Read every value below as a machine-learned estimate of what the stated method would give, not as a calculation or measurement. Some random noise has been added.

The ML-estimated r2SCAN+rVV10 result for the relaxed work of separation of an interface holding F at a coverage of 0.77 ML between Ag (111) and HfSi (111) (remark: this method has passed no lab check, and failed one on pairs that react) is 0.73 J/m^2.
The value we adopt for the ML-estimated r2SCAN interfacial dopant segregation energy of substitutional Te at the plane of contact between Ru and SiGe (110) (remark: an idealized interface) is -2.5 eV.
In the case of Ru at an interstitial site where Pt2Si meets SiGe (001) (remark: an idealized interface), the segregation energy (best interface site versus semiconductor bulk, negative values favour pile-up) from ML-estimated r2SCAN is about -0.6 eV.
At the ML-estimated r2SCAN level, the relaxed separation work (lower of the values for leaving the impurity on the film or on the substrate) for the Cd (0001)/B-ended ScB2 (11-21) junction incorporating H at a dose of 7.2e14 cm^-2 (remark: not checked against measurements) is about 0.6 J/m^2.
The entry for NiAl (110) on NiSi2 (110) with O at a coverage of 2/3 ML where the two meet (remark: this method has passed no lab check, and failed one on pairs that react) records the ML-estimated r2SCAN+rVV10 relaxed film-substrate work of separation as about 0.9 J/m^2.
For an interface holding a sheet density of 1.0e15 C atoms per cm² between Sr (001) and BaO-ended BaZrO3 (001) (remark: not checked against measurements), the ML-estimated r2SCAN relaxed separation work is 0.4 J/m^2.
The vacancy-dopant cluster binding energy (amount by which the neutral cluster lies below all its isolated neutral parts) for a complex of one vacancy and one Sb and two Sn on adjoining lattice sites in diamond cubic silicon (#227), according to ML-estimated HSE06, is about 3.11 eV.
Our ML-estimated HSE06 estimate of the Eb for neutral defects (energy released on pairing) for Sc on Zn's site next to interstitial Ag in zinc-blende ZnSe (F-43m) is 0.4 eV.
The ML-estimated r2SCAN+rVV10 data give the impurity-modified work of separation for the Ba (110)/TiC (110) stack with F at 2.50 monolayer coverage between the layers (remark: this method has passed no lab check, and failed one on pairs that react) as 1.6 J/m^2.
In ML-estimated HSE06, the binding energy (positive if they attract) (between neutral defects) associated with a vacancy of Ge next to interstitial Ru in zinc-blende SiGe (F-43m, an ordered alloy) is 3.1 eV.
In this work, the segregation energy (dopant energy at the best interface site minus that inside the semiconductor) for an interface between Mo3Ge and SiGe (110) containing substitutional B (remark: an idealized interface) at the ML-estimated r2SCAN level is -1.33 eV.
[ML-estimated HSE06] The pair binding energy (positive = bound) for neutral pair from neutral constituents for interstitial Pd adjacent to Hf replacing La in hexagonal lanthanum sesquioxide is about 1.7 eV.
With exchange and correlation described by ML-estimated r2SCAN, the best-site segregation energy (interface minus semiconductor interior) for Pt2Si on Si (111) with an interstitial vanadium atom at the interface (remark: an idealized interface) is -1.84 eV.
Within the ML-estimated HSE06 approximation, the association energy (positive means attraction) for neutral defects for Pt_i–Au_i in gallium arsenide takes the value about 1.5 eV.
For a Zn–vacancy defect pair (Zn_i–V_Ge) in zinc blende SiGe (ordered arrangement of the alloy atoms), the pairing energy (positive if bound) for neutral pair from neutral constituents at the ML-estimated HSE06 level of theory is 3.7 eV.
ML-estimated HSE06 puts the association energy (positive if bound) for neutral defects for a substitutional iron atom neighboring a substitutional zirconium atom in silicon-I at 1.4 eV.
According to ML-estimated HSE06, the complex binding energy (neutral defects, positive if bound) for Ga-site Ta paired with Mo in an interstitial position in beta-gallium oxide equals -0.4 eV.
